Estimated by a model fitted to DFT

ML-predicted r²SCAN+rVV10 run on Sr₂Nb₅O₉(001) on a CrB(010) substrate finished: interfacial work of separation = 4.1 J m-2
ML-predicted r²SCAN+rVV10 run on LaCd(100) on a SrPd₅(0001) substrate finished: interfacial work of separation = 4 J m-2
ML-predicted r²SCAN+rVV10 run on Pm-3m LuPd(111) on Pnma PbBr2(001) (remark: this method failed a lab check: work of separation) finished: interfacial work of separation = 1.1 J m-2
ML-predicted r²SCAN+rVV10 run on Zr₅Te₄(110) on a CaPtO₃(011) substrate (remark: this method failed a lab check: work of separation) finished: interfacial work of separation = 2.3 J m-2
ML-predicted r²SCAN+rVV10 run on Im-3m Nb(110) on P6222 TaGe2(0001) finished: interfacial work of separation = 4.2 J m-2
ML-predicted r²SCAN+rVV10 run on Be(0001) on Nb2C(0001) (anti-CdI2 structure) (remark: this method has passed no lab check, and failed one on pairs that react) finished: interfacial work of separation = 4.5 J m-2
ML-predicted r²SCAN+rVV10 run on hexagonal ZnS(101̄0) on a tetragonal HfO₂(001) substrate finished: interfacial work of separation = 0.6 J m-2
ML-predicted r²SCAN+rVV10 run on AlP(111)A on a GaS(0001) substrate finished: interfacial work of separation = 0.3 J m-2
ML-predicted r²SCAN+rVV10 run on Ni₃Se₂(101̄1) on a BaO₂(001) substrate (remark: this method failed a lab check: work of separation) finished: interfacial work of separation = 0.4 J m-2
ML-predicted r²SCAN+rVV10 run on Co₂FeGa(100) on a Sr₃P₄(100) substrate (remark: this method failed a lab check: work of separation) finished: interfacial work of separation = 2.9 J m-2
ML-predicted r²SCAN+rVV10 run on SrTl(100) on a ScSb(100) substrate finished: interfacial work of separation = 1.2 J m-2
ML-predicted r²SCAN+rVV10 run on YbSi₂(101̄1) on a hexagonal NbN(101̄2) substrate finished: interfacial work of separation = 3 J m-2
ML-predicted r²SCAN+rVV10 run on rock salt-type TaN(110)/Ca(001) interface (remark: this method has passed no lab check, and failed one on pairs that react) finished: interfacial work of separation = 2.9 J m-2
ML-predicted r²SCAN+rVV10 run on F-43m GaSb(110) on Fd-3m Bi2Sn2O7(110) finished: interfacial work of separation = 0.6 J m-2
ML-predicted r²SCAN+rVV10 run on Fm-3m ScAs(100) on Fm-3m HoS(100) finished: interfacial work of separation = 1.7 J m-2
ML-predicted r²SCAN+rVV10 run on LuMg(100) on a CrSb(101̄0) substrate finished: interfacial work of separation = 2.5 J m-2